* tetragonal TiAl(110)/SnSe(100) [Pnma] Schottky contact: ML-r2SCAN+rVV10 with HSE06 band edges (remark: this method failed a lab check) E$_c$ − E$_F$ at the interface 0.15 eV
* Fm-3m Ni(100) on R-3c InF3(10-14), fit 2: ML-r2SCAN+rVV10 with HSE06 band edges (remark: this method failed a lab check) E$_c$ − E$_F$ at the interface 1.42 eV
* Fm-3m PrH2(111) on Cm B4C(010): ML-r2SCAN+rVV10 with HSE06 band edges (remark: this method failed a lab check; 4f levels left out) E$_c$ − E$_F$ at the interface 2.10 eV
* Cmcm Pd3Te2(010) on P-4m2 InGaP2(100) [zincblende (110)]: ML-r2SCAN+rVV10 with HSE06 band edges (remark: this method failed a lab check) E$_c$ − E$_F$ at the interface 1.01 eV
* face-centered cubic Ac(100)/rhombohedral ZnSnF$_6$(01$\bar{1}$2) Schottky contact: ML-r2SCAN+rVV10 with HSE06 band edges (remark: this method failed a lab check) E$_c$ − E$_F$ at the interface 0.09 eV
* FeAl₃Si₂ (110) (Pbcn)/BaSnF₆ (01-12) (R-3): ML-r2SCAN+rVV10 with HSE06 band edges (remark: this method failed a lab check) E$_c$ − E$_F$ at the interface 0.73 eV
* cubic SrMg(100)/orthorhombic Sb$_2$Se$_3$(100) Schottky contact: ML-r2SCAN+rVV10 with HSE06 band edges (remark: this method failed a lab check) E$_c$ − E$_F$ at the interface 0.32 eV
* face-centered cubic Au(100)/rhombohedral Te$_4$O$_9$(0001) Schottky contact: ML-r2SCAN+rVV10 with HSE06 band edges (remark: this method failed a lab check) E$_c$ − E$_F$ at the interface 0.64 eV
* P63/mmc Ti2AlC(0001) on Cmc21 Ag2GeS3(100): ML-r2SCAN+rVV10 with HSE06 band edges (remark: this method failed a lab check) E$_c$ − E$_F$ at the interface 0.54 eV
* hexagonal Re(10$\bar{1}$0)/monoclinic BaBiO$_3$(111) Schottky contact: ML-r2SCAN+rVV10 with HSE06 band edges (remark: this method failed a lab check) E$_c$ − E$_F$ at the interface -0.29 eV
* cubic YP(100)/orthorhombic SrZnO$_2$(001) Schottky contact: ML-r2SCAN+rVV10 with HSE06 band edges (remark: this method failed a lab check) E$_c$ − E$_F$ at the interface 0.79 eV
* monoclinic NbSe$_3$(001)/ZnGeF$_6$(01$\bar{1}$2) [R$\bar{3}$] Schottky contact: ML-r2SCAN+rVV10 with HSE06 band edges (remark: this method failed a lab check) E$_c$ − E$_F$ at the interface 0.50 eV
* tetragonal TiAl(001)/ilmenite-type CaSnO$_3$(01$\bar{1}$2) Schottky contact, coincidence cell 2: ML-r2SCAN+rVV10 with HSE06 band edges (remark: this method failed a lab check) E$_c$ − E$_F$ at the interface 0.45 eV
* cubic Laves phase HfMo$_2$(100)/tetragonal BaMoO$_4$(001) Schottky contact: ML-r2SCAN+rVV10 with HSE06 band edges (remark: this method failed a lab check) E$_c$ − E$_F$ at the interface 0.83 eV
* CuAu-I-type MnPt(110)/monoclinic BiVO$_4$(010) Schottky contact: ML-r2SCAN+rVV10 with HSE06 band edges (remark: this method failed a lab check) E$_c$ − E$_F$ at the interface 0.44 eV
* cubic Fe(110)/cubic BP(110) Schottky contact: ML-r2SCAN+rVV10 with HSE06 band edges (remark: this method failed a lab check) E$_c$ − E$_F$ at the interface 1.13 eV
* tetragonal YSi$_2$(001)/rhombohedral BaSiF$_6$(11$\bar{2}$0) Schottky contact: ML-r2SCAN+rVV10 with HSE06 band edges (remark: this method failed a lab check) E$_c$ − E$_F$ at the interface 3.90 eV
* face-centered cubic Pd(111)/rhombohedral Ba$_2$PCl(0001) Schottky contact: ML-r2SCAN+rVV10 with HSE06 band edges (remark: this method failed a lab check) E$_c$ − E$_F$ at the interface 1.56 eV
* cubic HfC(100)/cubic Si(110) Schottky contact: ML-r2SCAN+rVV10 with HSE06 band edges (remark: this method failed a lab check) E$_c$ − E$_F$ at the interface 0.45 eV
* bct In(110)/rhombohedral RbHoO$_2$(10$\bar{1}$4) Schottky contact: ML-r2SCAN+rVV10 with HSE06 band edges (remark: this method failed a lab check; 4f levels left out) E$_c$ − E$_F$ at the interface 2.09 eV
* P63/mmc Ti2GaN(0001) on P63mc CdSe(0001)A: ML-r2SCAN+rVV10 with HSE06 band edges (remark: this method failed a lab check) E$_c$ − E$_F$ at the interface -0.16 eV
* Fm-3m Co2MnGe(100) on P-3m1 CaMg2Bi2(0001): ML-r2SCAN+rVV10 with HSE06 band edges (remark: this method failed a lab check) E$_c$ − E$_F$ at the interface 0.36 eV
* L12 VRh$_3$(110)/C-type Lu$_2$O$_3$(110) Schottky contact: ML-r2SCAN+rVV10 with HSE06 band edges (remark: this method failed a lab check) E$_c$ − E$_F$ at the interface 1.79 eV
* cubic SrHg(100)/monoclinic ScTaO$_4$(110) Schottky contact: ML-r2SCAN+rVV10 with HSE06 band edges (remark: this method failed a lab check) E$_c$ − E$_F$ at the interface 0.77 eV
* monoclinic MoO$_2$(010)/tetragonal BaTiO$_3$(110) Schottky contact: ML-r2SCAN+rVV10 with HSE06 band edges (remark: this method failed a lab check) E$_c$ − E$_F$ at the interface 0.48 eV
* trigonal TiTe$_2$(0001)/orthorhombic inverse perovskite Sr$_3$SiO(100) Schottky contact: ML-r2SCAN+rVV10 with HSE06 band edges (remark: this method failed a lab check) E$_c$ − E$_F$ at the interface 0.77 eV
* R-3m PdCoO2(01-15) on P21/c ZrO2(110): ML-r2SCAN+rVV10 with HSE06 band edges (remark: this method failed a lab check) E$_c$ − E$_F$ at the interface 2.34 eV
* α-Ta(110)/high-temperature hexagonal BaAl$_2$O$_4$(0001) Schottky contact: ML-r2SCAN+rVV10 with HSE06 band edges (remark: this method failed a lab check) E$_c$ − E$_F$ at the interface 1.16 eV
* NaCl-type NdSb(100)/half-Heusler ZrCoBi(100) Schottky contact: ML-r2SCAN+rVV10 with HSE06 band edges (remark: this method failed a lab check; 4f levels left out) E$_c$ − E$_F$ at the interface 0.55 eV
* cubic ScAl$_3$(100)/hexagonal ZnO(11$\bar{2}$0) Schottky contact: ML-r2SCAN+rVV10 with HSE06 band edges (remark: this method failed a lab check) E$_c$ − E$_F$ at the interface -0.09 eV
* orthorhombic V$_3$B$_4$(001)/tetragonal CaO$_2$(001) Schottky contact: ML-r2SCAN+rVV10 with HSE06 band edges (remark: this method failed a lab check) E$_c$ − E$_F$ at the interface 3.13 eV
* MAX-phase Ti$_2$GaN(0001)/orthorhombic MoO$_3$(100) Schottky contact: ML-r2SCAN+rVV10 with HSE06 band edges (remark: this method failed a lab check) E$_c$ − E$_F$ at the interface 0.17 eV